To the reader: each result here is what a machine-learned model estimates the named functional would give, not a calculation or measurement. Some random noise has been added.

Turning to the Sn3GaV complex in silicon (remark: all defects neutral), the ML-predicted HSE06 cumulative binding energy amounts to 3.93 eV.
For Be occupying one Si site at the interface of SiGe(110) with an overlayer of K (remark: an idealized interface), the interfacial segregation energy (energy at the preferred interface site, taking the semiconductor interior as zero) expected from ML-predicted r2SCAN is -1.4 eV.
Question: For an interstitial vanadium atom and the V_Ga defect on neighbouring sites in GaP (F-43m) (remark: all defects neutral), what is the defect-defect binding energy in ML-predicted HSE06? Answer: about 5.3 eV.
Note that the ML-predicted HSE06 trapping energy (energy released when the neutral cluster binds one more neutral interstitial) for the dopant-decorated vacancy SbV in Si after capturing one Pt atom in an interstitial position is 4.36 eV.
The entry for substitutional Au on the Al site next to the P_As substitutional defect in AlAs (F-43m) records the ML-predicted HSE06 neutral-pair binding energy as 0.6 eV.
[ML-predicted r2SCAN+rVV10] The relaxed work of separation (cost per unit area of detaching the film, with the impurity on the more favourable face) for the K(110)-on-WSi2(001) (molybdenum disilicide structure) interface carrying 12.2 N atoms per square nanometre (remark: this method has passed no lab check, and failed one on pairs that react) is 1.53 J/m².
Based on ML-predicted r2SCAN, the interface segregation energy (lowest-energy interface site minus semiconductor bulk site) for an interstitial Au atom in the interfacial region of NbPt2/SiGe(110) (remark: an idealized interface) is estimated at -2.8 eV.
Going by ML-predicted HSE06, the pair binding energy for La substituting for Si and an interstitial S atom on neighbouring sites in Si3N4 (P63/m) (remark: all defects neutral) should be 1.5 eV.
The ML-predicted r2SCAN prediction for the best-site segregation energy of one Co atom in an interstitial position at the interface that Si(110) forms with WGe2 (remark: an idealized interface) is -1.8 eV.
For the interface segregation energy for an interface between TaMoN and Si(001) containing a substitutional Ge atom (remark: an idealized interface), the ML-predicted r2SCAN value is about -0.1 eV.
Applied to the Y5Ge3/Ge(111) heterointerface hosting interstitial Ti (remark: an idealized interface), ML-predicted r2SCAN gives the segregation energy per atom (most stable interface position minus a position inside the semiconductor) as -2.87 eV.
ML-predicted HSE06 puts the neutral-pair binding energy for a defect pair in Ge (Fd-3m) with Pd occupying one Ge site next to a single Cu interstitial at 1.6 eV.
Entry for Nb at an interstitial site at the PtSi/SiGe(110) interface (remark: an idealized interface): ML-predicted r2SCAN best-site segregation energy = -2.1 eV.
If ML-predicted r2SCAN is used for interstitial Cl at an interface site in the Nb3Ir/Si(111) stack (remark: an idealized interface), the resulting segregation energy per atom (most stable interface position minus a position inside the semiconductor) is about -1.8 eV.
For a complex of interstitial Mn and substitutional In on the Si site at nearest-neighbour separation in silicon (remark: all defects neutral), the pairwise binding energy expected from ML-predicted HSE06 is 1.4 eV.
